Output of a DFT surrogate (not first-principles results).

We ran ML-DFT (r2SCAN) on non-crystalline Fe–Si–B (51 at.% Fe, 17 at.% Si and 32 at.% B) (remark: a learned potential made the glass) and found that its energy of formation is -0.03 eV per atom.

When the (112) tetragonal Co2NiCuN surface (P4/mmm) is calculated with ML-DFT (r2SCAN), the γ_surf is 1.91 J/m2.

We ran ML-DFT (r2SCAN) on monoclinic Mg4CrTaN6 (C2) and found that its predicted electronic band gap is 0.00 eV.

When tetragonal ZnAu2O4 (I4_1/a) is calculated with ML-GW (G0W0 from r2SCAN), the predicted electronic band gap is 2.76 eV.

We ran ML-DFT (r2SCAN) on a dilute Sr dopant in fcc copper and found that its ΔH_sol (elemental solute reference) is 2.96 eV.

We ran ML-r2SCAN with HSE06 band edges on InBi/AlN (000-1) (remark: this method failed a lab check) and found that its Ec − EF at the interface is 3.49 eV.

We ran ML-r2SCAN+rVV10 on bilayer FeTe (remark: this method failed a lab check) and found that its separation energy per unit area is 0.324 J/m2.

We ran ML-r2SCAN with HSE06's shift on amorphous Hf49Si33Al18 oxynitride with 50% N (remark: a learned potential made the glass; this method failed a lab check) and found that its predicted Tauc optical gap is 3.80 eV.

When Ni2In3/c-BN (001) is calculated with ML-DFT (r2SCAN), the interfacial energy γ is 4.97 J/m2.

When P63/mmc InSe(0001) on P2/c InTaO4(010) is calculated with ML-r2SCAN+rVV10 with HSE06 band edges, the valence band step from InTaO4 to InSe is 1.94 eV.

When the (10-11) rhombohedral Fe3IrO6 surface (R-3) is calculated with ML-DFT (r2SCAN), the VBM depth below vacuum is 5.11 eV.

When the (21-31) surface of SrPd2La3 (P6/mmm) is calculated with ML-DFT (r2SCAN), the vacuum work function is 2.72 eV.

We ran ML-DFT (r2SCAN) on monoclinic MgAlCr5Ag2Se8 (Pc) (temperature: 300) and found that its direction-averaged phonon thermal conductivity of the isotopically pure crystal at room temperature from the Boltzmann transport equation with r2SCAN is 0.99 W/(m·K).

We ran ML-DFT (r2SCAN) on tetragonal Al3Co18Bi3Ir (P-4m2) and found that its rigidity modulus is 45.5 GPa.

We ran ML-HSE06 with spin–orbit coupling on the InP0.5As0.5/Al0.0625Ga0.9375P heterojunction, pseudomorphic on InP(001) (remark: this method failed a lab check) and found that its conduction band step from InAs0.5P0.5 to Ga0.9375Al0.0625P is 0.26 eV.

When the (105) surface of ZnSi2 (I41/amd) is calculated with ML-DFT (r2SCAN), the vacuum work function is 4.58 eV.